Machine-learning estimates, not calculations

Crystal & Space group & System & Method & Remark & Result \\
\hline
4H-SiC & - & F replacing a C atom next to F at a C site & ML-predicted HSE06 & - & neutral complex dissociation energy 2.36 eV \\
monoclinic ZrO2 & - & Al substituting for Zr paired with Be in place of one Zr atom & ML-estimated HSE06 & - & binding energy (positive if they attract) (between neutral defects) 1.41 eV \\
polar orthorhombic HfO2 & - & Fe_Hf bound to a nearest-neighbour Hf vacancy [-5] & ML-r2SCAN & - & rate-limiting migration barrier 2.48 eV \\
α-Al2O3 & - & sodium atom at an interstitial site beside a Mn_Al substitution & ML-estimated HSE06 & shallow levels aren't counted & thermodynamic +2/+1 level above the valence band 1.73 eV \\
wurtzite AlN & - & Hf_Al-P_N complex & ML-HSE06 & - & binding energy of the -1 complex 0.55 eV \\
wurtzite ZnO & P63mc & Ba_Zn substitutional defect immediately neighbouring a single C atom replacing O & ML-predicted HSE06 & - & binding energy evaluated at the valence band's top 1.38 eV \\
In0.5Ga0.5As, with In and Ga in alternate (001) planes (the real alloy is mostly random) & - & interstitial F next to interstitial F & ML-HSE06 & - & binding energy (positive if they attract) (Fermi level at mid-gap) 0.57 eV \\
β-Si3N4 & - & In on Si's site next to interstitial C & ML-estimated HSE06 & shallow levels aren't counted & ε(+1/0) measured down from the conduction band edge 4.13 eV \\
α-quartz SiO2 & - & Ga_int(+1) & ML-estimated HSE06 & - & migration barrier 0.42 eV \\
wurtzite GaN & - & nearest-neighbor pair of a Mg_Ga substitution and Hf replacing a Ga atom & ML-estimated HSE06 & - & energy lowering upon pairing, Hf_Ga(+1) + Mg_Ga(-1) → Hf_Ga–Mg_Ga(0) 0.54 eV \\
quartz-type GeO2 & - & Na on Ge's site next to interstitial Co & ML-predicted HSE06 & shallow levels aren't counted & +1/0 ionization level above the VBM 1.88 eV \\
bixbyite Sc2O3 & - & Ni_int in charge state +1 & surrogate r2SCAN & - & diffusion barrier 0.85 eV \\
beta-Ga2O3 & - & substitutional Be on the Ga sublattice beside Ag at a Ga site & surrogate HSE06 & shallow levels aren't counted & -1/-2 level, VBM-referenced 2.01 eV \\
diamond cubic Si & Fd-3m & cobalt atom at an interstitial site beside gold on the silicon site & estimated HSE06 & - & binding energy for all-neutral constituents 1.45 eV \\
bulk 2H-WSe2 & - & Mg_W-Re_W pair & ML-predicted HSE06 & - & neutral-state association energy 1.39 eV \\